compound, symmetry, case, theory, remark, result
NpSr₂K₃S₆, C2/m, -, ML-r2SCAN+rVV10, -, hole mass 10.0 m_e
ZnCu₅Si, Cmcm, -, ML-r²SCAN, -, plasma frequency 6.26 eV
Mn, Im-3m, dilute Ru solute, ML-r²SCAN, -, heat of solution from its element -0.46 eV
amorphous Hf0.8Zr0.2O1.22N0.52 on monolayer MoSe2, -, -, ML-r2SCAN with hybrid band edges, a learned potential made the glass; this method failed a lab check, electron barrier 1.43 eV